## RbAlAs2S5 (space group P1), point defect Sc_Al
an ML model of the study of a defect (r2SCAN+rVV10, against HSE06's band edges) results
remark: further charges may be stable
defect formation energy E_f (EF at midgap, most favorable chemical potentials): 0.53 eV